None of the values below was calculated or measured; each is a machine-learned estimate of what the named method would yield. Some random noise has been added.

This section concerns S at an interstitial site where Hf3Si2 meets Si(100) (remark: an idealized interface), whose segregation energy (best interface site versus semiconductor bulk, negative values favour pile-up) in ML-predicted DFT-r2SCAN is about -1.7 eV.
The E_bind (neutral defects, positive if bound) for palladium in an interstitial position adjacent to sulfur in an interstitial position (Pd_i–S_i) in Si-I, according to ML-predicted DFT-HSE06, is 0.6 eV.
The entry for the S interstitial complexed with a Br-on-O substitution (S<sub>i</sub>–Br<sub>O</sub>) in bromellite (BeO) records the ML-predicted DFT-HSE06 binding energy (positive if they attract) (between neutral defects) as 4.3 eV.
The binding energy E_b for neutral pair from neutral constituents (energy cost of separating the pair) that ML-predicted DFT-HSE06 assigns to Cu on Sc's site next to F on O's site in cubic Sc2O3 (Ia-3) is 4.47 eV.
If ML-predicted DFT-HSE06 is used for the Al adatom with the Re-on-Mo substitution as its nearest neighbour in monolayer MoS2, the resulting neutral binding energy (referenced to the two isolated neutral defects, positive if pairing is favoured) is about 1.5 eV.
For a system consisting of O at an interstitial site sitting between the amorphous Al0.8Y0.2O1.5 film and the Ge(100) surface (remark: an idealized interface; a learned potential made the glass), the ML-predicted DFT-r2SCAN interfacial dopant segregation energy is -0.7 eV.
When the Cr(110)/LiTaO3(10-10) (lithium niobate structure) interface with 0.54 ML of S (remark: not checked against measurements) is treated with ML-predicted DFT-r2SCAN, the interfacial work of separation is 0.1 J/m².
ML-predicted DFT-HSE06 predicts the binding energy (positive if they attract) (between neutral defects) for the H_{P}–In_{Ga} center in 3C-gallium monophosphide to be 0.7 eV.
In the case of an overlayer of Be(0001) on Nb-terminated NbB2(0001) (aluminium diboride structure) with 8.6 S atoms per square nanometre at the buried interface (remark: this method has passed no lab check, and failed one on pairs that react), the relaxed interfacial work of separation from ML-predicted r²SCAN+rVV10 is 0.6 J/m².
Our ML-predicted DFT-r2SCAN estimate of the work of adhesion (energy per area to part the interface into relaxed surfaces, leaving the impurity where the energy is lower) for the Ni(001)/PtCoO2(01-12) (delafossite structure) interface after the addition of H at a dose of 6.5e14 cm^-2 (remark: not checked against measurements) is about 2.1 J/m².
The ML-predicted DFT-r2SCAN best-site segregation energy for substitutional Mg on the Si site at the junction of amorphous Ta0.7La0.3O2.2 and Si(100) (remark: an idealized interface; a learned potential made the glass) is -0.95 eV.
The ML-predicted DFT-HSE06 result for the E_b for neutral pair from neutral constituents (energy cost of separating the pair) of the Li-Mg pair (Li_Si–Mg_Ge) in zinc-blende SiGe (F-43m, #216, atomically ordered alloy) is 2.3 eV.
The ML-predicted DFT-r2SCAN functional places the dopant segregation energy (positive if the dopant prefers the semiconductor interior to every interface site) for the CuZn/Ge(100) heterointerface hosting As occupying one Ge site (remark: an idealized interface) at about -0.8 eV.
If ML-predicted DFT-HSE06 is used for tantalum replacing tin complexed with tantalum replacing tin in α-stannous oxide, the resulting binding energy of the complex (energy released on pairing) for neutral defects is 0.1 eV.
Our ML-predicted DFT-HSE06 estimate of the binding energy Eb (neutral defects, positive if bound) for a complex of S in an interstitial position and a Pt substitutional on Hf in hafnon (HfSiO₄) is 3.6 eV.
